Crystal & Symmetry & System & Theory & Remark & Result \\
\hline
scandium palladium carbide Sc3PdC & #140 & - & ML-r2SCAN & - & bulk elastic modulus 110 GPa \\
C15H18N2O4 & P42/nmc & - & ML-HSE06 & - & estimated energy gap 4.00 eV \\
CaPtAl6 & P4/mmm & - & ML-r2SCAN & - & bulk elastic modulus 86 GPa \\
Ti3NbMo4C8 & Pm & (011) surface & ML-r2SCAN & - & specific surface energy 2.53 J/m^2 \\
monolayer TiS3 on Nb(110) & - & - & ML-r2SCAN+rVV10 & - & ideal work of separation (unrelaxed) 6.30 J/m^2 \\
barium lanthanum vanadium oxide Ba2LaVO6 & #14 & missing oxygen atom & ML-HSE06 & further charges may be stable & (+1/0) CTL above the VBM 3.24 eV \\
crystalline Ti3NbC4 on amorphous HfO2 with 4.5 O/nm² between them & - & - & ML-r2SCAN & a learned potential made the glass & work of separation W_sep without relaxation 3.46 J/m^2 \\
Al3Sc(111) deposited on Li-terminated LiAlO2(101) (γ-LiAlO2 type) & - & - & ML-r2SCAN+rVV10 with HSE06 band edges & - & n-type SBH 2.02 eV \\
AgScP2O7 & P21/c & - & ML-HSE06 & - & estimated energy gap 5.32 eV \\
CaZnOSe & R3m & (0001) surface & ML-r2SCAN & - & VBM depth below vacuum 5.37 eV \\
HfOs/O-terminated diamond(100) interface & - & - & ML-r2SCAN & - & interfacial energy -4.78 J/m^2 \\
SiO2 covered by Zr3Ta & - & - & ML-r2SCAN & a learned potential made the glass & work of separation W_sep without relaxation 3.16 J/m^2 \\
potassium lanthanum zirconium sulfide KLaZrS4 & #4 & - & ML-r2SCAN+rVV10 & - & mh 0.96 mₑ \\
amorphous aluminum-silver-silicon-sulfur (26 at.% Al, 10 at.% Ag, 15 at.% Si and 49 at.% S) & - & - & ML-r2SCAN with HSE06's shift & a learned potential made the glass; this method failed a lab check & estimated Tauc gap 2.64 eV \\
neodymium vanadium oxide NdVO4 & #63 & native oxygen interstitial & ML-HSE06 & further charges may be stable; 4f levels left out & (+1/0) CTL above the VBM 1.48 eV \\
intermetallic VGa & #123 & - & ML-PBEsol & - & estimated energy gap 0.00 eV \\
magnesium barium zinc oxide MgBa8Zn7O16 & #12 & - & ML-r2SCANh & - & estimated energy gap 3.60 eV \\
Sb4Ru2S11 & P-1 & (100) surface, from the bulk band edges & ML-r2SCAN & - & VBM depth below vacuum 5.23 eV \\
AgAlSeS & #24 & - & ML-HSEsol & without LO-TO splitting & highest-frequency Γ mode without LO–TO splitting 438 cm⁻¹ \\
a-SiO2/a-HfO2 interface with Ce–Sm oxide interlayer (cation ratio 50:50) & - & - & ML-r2SCAN & a learned potential made the glass; this method failed a lab check; the HfO2 is largely crystalline & ΔVT -0.480 V \\
cadmium zinc telluride Cd3ZnTe4 & #121 & indium dopant on a cadmium site & ML-DD-RSH-CAM & further charges may be stable & (+1/0) CTL above the VBM 2.05 eV \\
AgInF5 & Immm & - & ML-r2SCAN & - & estimated energy gap 0.92 eV \\
niobium nickel sulfide Nb6NiS5 & #12 & - & ML-r2SCAN & - & estimated energy gap 0.00 eV \\
amorphous Sn62Ge22Hf16 oxide & - & - & ML-r2SCAN+rVV10 & a learned potential made the glass & formation energy per atom -2.02 eV atom⁻¹ \\
iron vanadium oxide FeVO4 & #2 & - & ML-r2SCAN & - & static dielectric constant ε0 15.8 \\
intermetallic YPtAuZn & #216 & - & ML-r2SCAN & - & modulus of elasticity in shear 16.4 GPa \\
iron molybdenum sulfide FeMo3S3 & #176 & - & ML-r2SCAN+rVV10 & - & bulk elastic modulus 68 GPa \\
Sr8Y8Se15S5 & #11 & - & ML-r2SCAN & - & estimated energy gap 1.36 eV \\
U2Ta3V3Cu2 & P4/mmm & (100) surface & ML-r2SCAN & - & WF 3.68 eV \\
amorphous Zr25.4Ta6.8O67.8 & - & - & ML-r2SCAN with HSE06's shift & a learned potential made the glass; this method failed a lab check & estimated Tauc gap 4.90 eV \\
Ag2GeSe2S & Cmc21 & at 300 K & ML-r2SCAN & - & phonon thermal conductivity of the isotopically pure crystal 0.39 W m⁻¹ K⁻¹ \\
magnesium mercury zinc selenide MgHgZn2Se4 & #82 & - & ML-r2SCAN & - & high-frequency dielectric constant ε∞ (r2SCAN) 6.55 \\